Read every value below as a machine-learned estimate of what the stated method would give, not as a calculation or measurement. Some random noise has been added.

In this work, the binding energy (separated minus paired, all defects neutral) for a pair of adjacent defects in Si comprising substitutional P and a substitutional Ti atom at the ML-HSE06 level is 1.4 eV.
In the case of amorphous Ho0.7Si0.3O1.41N0.16 on Ge(001) with an interstitial Cl atom at the interface (remark: an idealized interface; a learned potential made the glass), the bulk-to-interface segregation energy from ML-r2SCAN is -2.4 eV.
For a pair of adjacent defects in Ge comprising Se at a site normally held by Ge and B substituting for Ge, the neutral-state binding energy at the ML-HSE06 level of theory is about 1.5 eV.
Applied to TaGe2 (CrSi2 type) on Ge(110) with interstitial Hf at the interface (remark: an idealized interface), ML-r2SCAN gives the bulk-to-interface segregation energy as -3.3 eV.
The ML-HSE06 data give the neutral complex binding energy for Ga substituting for Si adjacent to the F_Si substitutional defect in SiGe, ordered as zinc blende (the real alloy is random) as 1.0 eV.
If ML-r2SCAN is used for an interface between W (bcc) and SiGe(110) containing an extra Mo atom between lattice sites (remark: an idealized interface), the resulting segregation energy per atom (most stable interface position minus a position inside the semiconductor) is -2.8 eV.
